Estimates, from a fitted model

Each compound, then its ML-estimated Debye temperature θ_D [kelvin]
YGe0.15Si2.85Ni is 470
CoNb₄Ge is 410
Ni₄ScAs is 380
TaCo is 330
NaLuW₂O₈ (sodium lutetium double tungstate) is 320
YSb₃ is 200
GaSeTa is 300
Ba0.89Ir4P11.9Sb0.1 is 390
LaIrSe is 200
V₄Cu₃NaO₁₂ is 630
Y2Fe2C3 is 440
Co₃ErNi₃Sb₂Ru₂ is 310
SrCu2P2 is 340
LaP12Rh4 (Im-3) is 510
MnCO₂ (R-3m) is 430
AgNb₂Se₄ is 200
YBa₂SiO₆ is 430
CoH₃S₃O₂ is 280
Bi7Ag3 is 120
Au₀.₉Pt₀.₁ is 170
ZrNiSi is 510
Ag₃Zn₁.₈Fe₀.₂SbO₆ is 300
Mo6Co6Se is 410
B4Ni is 890